Estimates, from a fitted model

Columns: ML-estimated shear modulus G [GPa]; ML-estimated Debye temperature [kelvins]; ML-estimated heat of formation [eV/atom]; ML-estimated bulk modulus [GPa]; ML-estimated room-temperature thermal conductivity [W/(cm K)]
Al<sub>0.8</sub>Co<sub>5.056</sub>Ni<sub>1.264</sub>W<sub>0.88</sub>, 100 453 -0.15 214 0.15
BeBa<sub>0.1</sub>Zn<sub>0.9</sub>Ge<sub>2</sub>As<sub>4</sub>, 46 360 -0.22 72 0.08
EuMoZn, 33 232 -0.11 70 0.09
Mn<sub>6</sub>Fe<sub>3</sub>Si<sub>2</sub>B<sub>18</sub>, 150 816 -0.32 203 0.16
Ti3Si0.47Ge0.53C2, 130 729 -0.9 172 0.31
Ta<sub>4</sub>FeC<sub>3</sub>, 140 423 -0.55 279 0.21
Li3FeF6, 33 500 -2.9 56 0.033
Dy<sub>2</sub>CaAl<sub>2</sub>O<sub>7</sub>, 110 605 -3.7 185 0.031